README: all listed values are machine-learned estimates of what the stated method would give and should not be cited as calculations or measurements. Some random noise has been added.

If you need the binding energy Eb (energy cost of separating the pair) for neutral defects for the lithium–hydrogen complex (Li_W–H_S) in tungstenite (WS2) (P63/mmc, No. 194), ML-HSE06 gives 1.33 eV.
The ML-HSE06 data give the binding energy (positive if they attract) (between neutral defects) for Au on the Ti site next to Al in an interstitial position in tetragonal O3SrTi (I4/mcm) as 6.22 eV.
Next is a complex of gallium-site palladium and nitrogen-site silicon in wurtzite gallium nitride (P6₃mc, no. 186), where ML-HSE06 puts the binding energy Eb (positive = bound) for neutral pair from neutral constituents at 2.8 eV.
Evaluating the E_bind (> 0 is attractive) for neutral pair from neutral constituents for a complex of a Cl atom occupying an O lattice site and Zr at an interstitial site (Cl_{O}–Zr_{i}) in hexagonal La2O3 with ML-HSE06 gives 0.3 eV.
The Eb (energy released on pairing) for neutral defects obtained with ML-HSE06 for the Zr-As pair (Zr(Ca)–As(F)) in fluorite calcium fluoride is 4.0 eV.
Within the ML-HSE06 approximation, the binding energy (positive if they attract) (between neutral defects) for the complex formed by lanthanum incorporated on the scandium sublattice and an oxygen vacancy defect in cubic O3Sc2 takes the value 0.49 eV.
For Bi on In's site next to interstitial Ni in bixbyite In2O3 (Ia-3), the pair binding energy (neutral pair from neutral constituents, positive means attraction) at the ML-HSE06 level of theory is 1.1 eV.
With exchange and correlation described by ML-HSE06, the binding energy (positive if they attract) (between neutral defects) for Ca on C's site next to Co on C's site in C (Fd-3m) is 1.5 eV.
For the binding energy (positive if they attract) (between neutral defects) for a vacancy of Si next to Pt on Hf's site in HfSiO4 (I41/amd), the ML-HSE06 value is 1.5 eV.
For a pair made of S on the O site and Re on the Al site in rhombohedral lanthanum aluminate, the E_b (neutral pair from neutral constituents, positive = bound) expected from ML-HSE06 is 0.9 eV.
The binding energy (positive if they attract) (between neutral defects) obtained with ML-HSE06 for a pair made of an Y-site vacancy and an As dopant on an Y site (V_{Y}–As_{Y}) in cubic Y2O3 (Ia-3, no. 206) is about 5.42 eV.
The ML-HSE06 binding energy of the complex (positive = bound) for neutral defects for the Sᵢ–Cd_Ga pair in zinc-blende gallium monophosphide (F4̄3m) is 0.7 eV.
Method: ML-HSE06; property: binding energy (positive if they attract) (between neutral defects); structure: Br on P's site next to F on P's site in zinc-blende GaP (F-43m); value: 1.5 eV.
The ML-HSE06 defect-pair binding energy for the nearest-neighbour pair of Al on the Mo sublattice and an extra S atom on the monolayer in ML MoSe₂ (remark: all defects neutral) is 1.1 eV.
The binding energy (positive if they attract) (between neutral defects) that ML-HSE06 assigns to a Zn–C defect pair (Zn_In–C_i) in bixbyite indium oxide (Ia-3) is about 2.3 eV.
The ML-HSE06 value of the Eb (isolated defects minus complex) for neutral defects for a substitutional vanadium impurity at the Be site paired with Cr in an interstitial position in wurtzite BeO is 1.8 eV.
When a sodium–gold defect pair (Naᵢ–Auᵢ) in beta-gallium(III) oxide (C2/m) is treated with ML-HSE06, the binding energy (positive if they attract) (between neutral defects) is 2.1 eV.
The table lists the ML-HSE06 pair binding energy for neutral defects (energy released on pairing) for a pair made of Te at the O position and Sb at the O position in beta-gallium oxide as 0.06 eV.
